(10-2)-oriented monoclinic C6H4Ag2N4 surface [P21/c, #14]
functional: ML-DFT-r2SCAN
VBM depth below vacuum: 5.61 eV